Estimated by a model fitted to DFT

We ran ML-predicted r2SCAN+rVV10 on FeP₂(101) on top of ZnGeAs₂(100) and found that its interfacial work of separation is 1.7 J/m2.

When RhSi(110) on top of Ni(111) is calculated with ML-predicted r2SCAN+rVV10, the interfacial work of separation is 3.86 J/m2.

When HfRu(110) on top of RbCaF₃(110) is calculated with ML-predicted r2SCAN+rVV10 (remark: this method failed a lab check: work of separation), the interfacial work of separation is 1.05 J/m2.

We ran ML-predicted r2SCAN+rVV10 on La₂TiO₅(001) on top of GaSb(110) and found that its interfacial work of separation is 0.77 J/m2.

We ran ML-predicted r2SCAN+rVV10 on Cu(111) on top of W₂C(101) and found that its interfacial work of separation is 3.59 J/m2.

We ran ML-predicted r2SCAN+rVV10 on V(110) on Sr-ended SrHfO3(010) (orthorhombic perovskite structure) (remark: this method failed a lab check: a work of adhesion's change between two substrates) and found that its interfacial work of separation is 1.47 J/m2.

When Nb₂B₃(010) on top of Ba₃P₁₄(010) is calculated with ML-predicted r2SCAN+rVV10 (remark: this method failed a lab check: work of separation), the interfacial work of separation is 2.47 J/m2.

We ran ML-predicted r2SCAN+rVV10 on SnO(001) on top of PbS(100) and found that its interfacial work of separation is 0.32 J/m2.

When TaGe₂(0001) on top of In(101) is calculated with ML-predicted r2SCAN+rVV10, the interfacial work of separation is 1.68 J/m2.

We ran ML-predicted r2SCAN+rVV10 on NaInSe₂(01-12) on top of BaWO₄(112) and found that its interfacial work of separation is 0.42 J/m2.

We ran ML-predicted r2SCAN+rVV10 on Na₃As(10-10) on top of YOF(0001) and found that its interfacial work of separation is 0.31 J/m2.

When AgBr(100) on top of Pb₂ZrTiO₆(110) [perovskite (100)] is calculated with ML-predicted r2SCAN+rVV10, the interfacial work of separation is 0.92 J/m2.

When the Al(111)/Ta₂Si(101) interface is calculated with ML-predicted r2SCAN+rVV10 (remark: this method has passed no lab check, and failed one on pairs that react), the interfacial work of separation is 3.15 J/m2.

We ran ML-predicted r2SCAN+rVV10 on PbClF(001) on top of Sc₂Te₃(001) and found that its interfacial work of separation is 0.36 J/m2.

We ran ML-predicted r2SCAN+rVV10 on Ti(10-10) on top of SrGa₄O₇(100) (remark: this method failed a lab check: work of separation) and found that its interfacial work of separation is 3.8 J/m2.

We ran ML-predicted r2SCAN+rVV10 on ZrMo₂(100) on top of Ti₂AlC(0001) and found that its interfacial work of separation is 4.15 J/m2.